crystal	space group	method	mass per unit volume [g/cm³]
B16H19NO3	P-1	ML-r²SCAN+rVV10	1.36
Cs6HCl3F2	C2/m	ML-r²SCAN+rVV10	3.81